Predictions of a model fitted to DFT for real and hypothetical materials (not simulated directly)

Q: What does ML-r2SCAN give for orthorhombic NbZnNO6 (P222)?
A: The mean electron mass is 4.7 m_e.

Q: What does ML-r2SCAN+rVV10 give for an orthorhombic RuB2 (110)/tetragonal CuAlS2 (101) junction, fit 2 (remark: this method failed a lab check)?
A: The work of separation is 1.38 J/m².

Q: What does ML-r2SCAN give for the (01-12) surface of Al6NbRh (R-3m)?
A: The work function is 4.22 eV.

Q: What does ML-r2SCAN, from the Fermi surface give for Nb3Pb (P21)?
A: The mean plasma frequency is 2.34 eV.

Task: estimate the ML model of a dielectric-dependent hybrid+SOC result for a β-AlInxGa1−xO3 (x = 0.5)/β-Al0.25In0.5Ga1.25O3 heterostructure, strained to β-Al0.5In0.25Ga1.25O3 (001) (remark: this method failed a lab check).
Answer: electron barrier from the first layer into the second -0.30 eV

Q: What does ML-r2SCAN give for a film of Sc2Pt on GaN (000-1)?
A: The interface energy is -0.51 J/m².

Task: estimate the ML-HSE06 result for monoclinic Ge32Te21Se3S8 (C2/m).
Answer: predicted band gap 0.47 eV

Task: estimate the ML-r2SCAN result for tetragonal Y2FeAl (P4/mmm).
Answer: predicted band gap 0.00 eV